KInOS [#24] / ML-r2SCAN meta-GGA (remark: without LO-TO splitting) / highest zone-center phonon: 581 cm-1
MnCO2 [R-3m] / ML-r2SCAN meta-GGA (remark: without LO-TO splitting) / highest zone-center phonon: 1576 cm-1
MgTi2N2 [P-3m1] / ML-r2SCAN meta-GGA (remark: without LO-TO splitting) / highest zone-center phonon: 607 cm-1
Zn5Te2Se2S [#9] / ML-r2SCAN meta-GGA (remark: without LO-TO splitting) / highest zone-center phonon: 288 cm-1
NaSnSb2 [#122] / ML-r2SCAN meta-GGA (remark: without LO-TO splitting) / highest zone-center phonon: 192 cm-1
Ti4Sn [#74] / ML-r2SCAN meta-GGA (remark: without LO-TO splitting) / highest zone-center phonon: 285 cm-1
Mg2BiCuO6 [P21/c] / ML-r2SCAN+U (remark: without LO-TO splitting) / highest zone-center phonon: 663 cm-1
TlAgH2 [#140] / ML-r2SCAN+rVV10 (remark: without LO-TO splitting) / highest zone-center phonon: 1636 cm-1
C28H26CuN4O10 [#2] / ML-r2SCAN+rVV10 (remark: without LO-TO splitting) / highest zone-center phonon: 3497 cm-1
RbAlAs2O7 [#2] / ML-r2SCAN meta-GGA (remark: without LO-TO splitting) / highest zone-center phonon: 984 cm-1
Be5Al6P4O24 [#25] / ML-HSE06 hybrid DFT (remark: without LO-TO splitting) / highest zone-center phonon: 1249 cm-1
Al16Hf7GeO40 [#25] / ML-r2SCAN meta-GGA (remark: without LO-TO splitting) / highest zone-center phonon: 931 cm-1
Y7NbV8O32 [I-4] / ML-r2SCAN+rVV10 (remark: without LO-TO splitting) / highest zone-center phonon: 876 cm-1
Gd3AlBi3BO12 [#2] / ML-HSE06 hybrid DFT (remark: without LO-TO splitting) / highest zone-center phonon: 1082 cm-1
EuSrZnSb2 [#36] / ML-r2SCAN+rVV10 (remark: without LO-TO splitting) / highest zone-center phonon: 180 cm-1
CaCdF4 [#123] / ML-r2SCAN+rVV10 (remark: without LO-TO splitting) / highest zone-center phonon: 395 cm-1
SrC4N6 [P42/mnm] / ML-r2SCAN meta-GGA (remark: without LO-TO splitting) / highest zone-center phonon: 2414 cm-1
Na2Zn3Ta2O9 [#155] / ML-r2SCAN meta-GGA (remark: without LO-TO splitting) / highest zone-center phonon: 854 cm-1
V2Ti2O7 [P-1] / ML-r2SCAN+U (remark: without LO-TO splitting) / highest zone-center phonon: 785 cm-1
SrSi2S5 [R-3c] / ML-r2SCAN meta-GGA (remark: without LO-TO splitting) / highest zone-center phonon: 629 cm-1
AcAlO3 [#221] / ML-r2SCAN+U (remark: without LO-TO splitting) / highest zone-center phonon: 595 cm-1
LaPtSbO6 [#163] / ML-r2SCAN meta-GGA (remark: without LO-TO splitting) / highest zone-center phonon: 692 cm-1
La3GeSnSe7 [#4] / ML-r2SCAN meta-GGA (remark: without LO-TO splitting) / highest zone-center phonon: 259 cm-1
SrLi2S2 [#164] / ML-r2SCAN meta-GGA (remark: without LO-TO splitting) / highest zone-center phonon: 372 cm-1
Zr6GeTa2O18 [#1] / ML-r2SCAN+U (remark: without LO-TO splitting) / highest zone-center phonon: 831 cm-1
BiPdScTe6 [P42nm] / ML-r2SCAN meta-GGA (remark: without LO-TO splitting) / highest zone-center phonon: 214 cm-1
NaLiZnSnS4 [#82] / ML-r2SCAN+rVV10 (remark: without LO-TO splitting) / highest zone-center phonon: 384 cm-1
LiCu3TiSe4 [I-42m] / ML-r2SCANh (remark: without LO-TO splitting) / highest zone-center phonon: 413 cm-1
Na2MgHfO4 [#2] / ML-r2SCAN+U (remark: without LO-TO splitting) / highest zone-center phonon: 656 cm-1
NaHoF4 [#140] / ML-r2SCAN meta-GGA (remark: without LO-TO splitting) / highest zone-center phonon: 462 cm-1
CuMgNbO4 [#63] / ML-r2SCAN+U (remark: without LO-TO splitting) / highest zone-center phonon: 855 cm-1
SrMnSn2F8 [#2] / ML-r2SCAN+U+rVV10 (remark: without LO-TO splitting) / highest zone-center phonon: 444 cm-1